Estimates for ideal, clean interfaces

ML-r²SCAN+rVV10 predicts that a cubic HfN (100)/trigonal MgO₂H₂ (0001) junction (remark: this method failed a lab check: work of separation) has a W_sep of 0.7 J/m2.
ML-r²SCAN+rVV10 predicts that an orthorhombic LaRh (010)/cubic BaZrO₃ (110) junction (remark: this method failed a lab check: work of separation) has a W_sep of 1 J/m2.
ML-r²SCAN+rVV10 predicts that a hexagonal Zr (0001)/cubic PdCu₃ (100) junction has a W_sep of 4.1 J/m2.
ML-r²SCAN+rVV10 gives Cmcm Sr3Sn2O7(100) on P4/nmm AgLaOS(001) a W_sep of 1.3 J/m2.
ML-r²SCAN+rVV10 gives an α-Pt₂Si (112)/orthorhombic Pd₃S (110) junction a W_sep of 2.8 J/m2.
ML-r²SCAN+rVV10 gives a cubic Fe (100)/tetragonal Ta₃B₂ (111) junction a W_sep of 4.4 J/m2.
ML-r²SCAN+rVV10 predicts that a tetragonal ZrAl₃ (001)/hexagonal WN (101̄0) junction has a W_sep of 2.9 J/m2.
ML-r²SCAN+rVV10 predicts that an orthorhombic NiGe (011)/wurtz-stannite AgCd₂GaS₄ (010) junction (remark: this method failed a lab check: work of separation) has a W_sep of 0.9 J/m2.
ML-r²SCAN+rVV10 gives a bcc Mo (111)/Ruddlesden-Popper Ca₃Ti₂O₇ (100) junction (remark: this method failed a lab check: work of separation) a W_sep of 1.9 J/m2.
ML-r²SCAN+rVV10 predicts that a trigonal MgI₂ (011̄1)/orthorhombic BaH₂ (100) junction has a W_sep of 0.8 J/m2.
ML-r²SCAN+rVV10 gives a hexagonal Tm (0001)/cubic SrPd₂ (111) junction a W_sep of 2.5 J/m2.
ML-r²SCAN+rVV10 gives Fm-3m Co(111) on Fm-3m LaH2(111) a W_sep of 2.5 J/m2.